Surrogate-model predictions for possibly hypothetical materials (not calculations):

When ZrRhPt (Imma) is calculated with ML-DFT (r2SCAN), the universal anisotropy factor A_U is 0.33.
We ran ML-DFT (r2SCAN) on BaPdNiAu3 (P-6m2) and found that its universal anisotropy factor A_U is 0.231.